Surrogate-model predictions

crystal, symmetry, system, method, remark, result
fcc Cu, -, Bi on Cu moving with a neighbouring V_Cu, surrogate r2SCAN, -, rate-limiting migration barrier 0.9 eV
zircon-type HfSiO4, -, complex of silver substituting for hafnium and a missing hafnium atom, estimated HSE06, -, binding energy (positive if they attract) (Ag_Hf(-1) + v_Hf(0) → Ag_Hf–v_Hf(-1)) 1.11 eV
Ge, Fd-3m, "substitutional Sn on the Ge sublattice diffusing with a Ge vacancy with charge -2, diamond-cubic", ML-r2SCAN, -, diffusion barrier 1.14 eV
ferroelectric orthorhombic HfO2, -, complex of an iodine atom occupying an oxygen site and a lithium interstitial, estimated HSE06, -, pair binding energy (I_O(+3) + Li_i(+1) → I_O–Li_i(+4)) -0.12 eV
wurtzite GaN, -, first-neighbour pair formed by substitutional Mg on the Ga site and Hf substituting for Ga, surrogate HSE06, -, pair binding energy (Hf_Ga(+1) + Mg_Ga(-1) → Hf_Ga–Mg_Ga(0)) 0.54 eV
anatase TiO2, -, Na_Ti-S_O complex, estimated HSE06, -, binding energy (positive if they attract) (between neutral defects) 3.52 eV
2H-MoS2, -, Re_Mo substitutional defect and one Re atom in place of a host Mo atom side by side, estimated HSE06, -, complex binding energy for total charge +1 0.03 eV
HfZrO4, Pc, "one Y atom in place of a host Hf atom as a nearest neighbour of Cd on the Hf sublattice, an ordered alloy", surrogate HSE06, shallow levels aren't counted, ε(-1/-3) referenced to the valence band edge 1.37 eV